Rb<sub>2</sub>S<sub>2</sub> (space group P-62m, no. 189), P replacing S (P<sub>S</sub>) by ML-HSE06 (remark: further charges may be stable) → (+/0) level's depth below the conduction band minimum 2.28 eV
CsCu<sub>6</sub>IrO<sub>6</sub> (space group R-3m, no. 166) by ML-r2SCAN shifted to the HSE06 gap → optical absorption edge at 1 μm⁻¹ (direct transitions only) 1.79 eV
V<sub>2</sub>Ru<sub>3</sub>Ir<sub>3</sub> (space group Pmmm, no. 47) by ML-r²SCAN → imaginary permittivity ε″ at 633 nm 50.0
MgRhZn2B (space group P3m1) by ML-r²SCAN → interband part of Im ε(ω) at a photon energy of 2 eV 15.4
Zr<sub>2</sub>Co<sub>15</sub>Pt<sub>7</sub>Rh<sub>14</sub> (space group R-3m, no. 166) by ML-r²SCAN → magnetization M 1.068 Bohr magnetons per atom
BaSi2O5 (space group Cmce), Si vacancy, in the growth that favours it most by ML-r2SCAN with HSE06 band edges (remark: further charges may be stable) → defect formation energy of the 0 charge state for E<sub>F</sub> at the valence band edge 5.05 eV
Ba<sub>3</sub>Ag<sub>5</sub> (space group Cmcm, no. 63) by ML-r²SCAN → stiffness matrix element C<sub>33</sub> 50 GPa
BaSO<sub>4</sub> (space group Cmce, no. 64) by ML-r²SCAN → largest phonon band gap 368 1/cm